These notes report only estimates from a machine-learned model of what the named methods would give, not calculations or measurements. Some random noise has been added.

Modelling the (S$_{\mathrm{O}}$–Ni$_{\mathrm{Zr}}$) defect complex in monoclinic zirconia (P2$_1$/c, monoclinic) with ML-predicted HSE06 hybrid DFT, one finds that the binding energy for neutral defects (isolated defects minus complex) is 2.03 eV.
In ML-predicted HSE06 hybrid DFT, the binding energy Eb (positive if bound) for neutral defects associated with the complex formed by Fe at an interstitial site and Si-site C in zinc-blende GeSi (ordered mixed crystal) is 0.7 eV.
ML-predicted HSE06 hybrid DFT predicts the pairing energy (> 0 is attractive) for neutral pair from neutral constituents for a Ru–F defect pair (Ru(Ga)–F(N)) in wurtzite gallium nitride (#186) to be 0.98 eV.
For carbon on the fluorine site adjacent to a hafnium interstitial in fluorite CaF2, we find the ML-predicted HSE06 hybrid DFT binding energy of the complex (neutral pair from neutral constituents, energy released on pairing) to be about 6.27 eV.
